compound  symmetry  case  theory  remark  result
melt-quenched amorphous Fe$_{35}$W$_{14}$Si$_{11}$B$_{40}$  -  -  ML-r2SCAN meta-GGA  a learned potential made the glass; the modulus is about 15% above a fully relaxed glass's  Young's modulus 224 GPa
Be$_{3}$SeS$_{2}$  Cc, monoclinic  $\mathrm{S_{i}}$  ML-r2SCAN with HSE06 band edges  further charges may be stable  transition level above valence band (+1/0) 0.7 eV
SrRuNi$_{2}$  Pmmn, orthorhombic  neutral $\mathrm{V_{Ni}}$, Ni-rich  ML-r2SCAN meta-GGA  -  defect formation energy 1.0 eV
cubic RuAl(100)/cubic K$_{2}$SiF$_{6}$(111) interface  -  -  ML-r2SCAN+rVV10 with HSE06 band edges  this method failed a lab check  electron barrier 3.2 eV
a-Al$_{2}$O$_{3}$ with a Mg$_{3}$Zr metal gate  -  -  ML-r2SCAN meta-GGA  a learned potential made the glass; this method failed a lab check  effective work function 3.4 eV
K3MoO5  P3m1  -  ML-r2SCAN+U+rVV10  without LO-TO splitting  top optical phonon 936 cm⁻¹
melt-quenched amorphous (Li$_{2}$O)$_{0.212}$(MgO)$_{0.339}$(ZrO$_{2}$)$_{0.267}$(WO$_{3}$)$_{0.182}$  -  -  ML-r2SCAN with HSE06's shift  a learned potential made the glass; this method failed a lab check  predicted Tauc gap 4.5 eV
Sr$_{6}$Zn$_{2}$CuBi$_{3}$O$_{18}$  C2/m, monoclinic  -  ML-r2SCAN meta-GGA  -  hole mass 1.7 m_e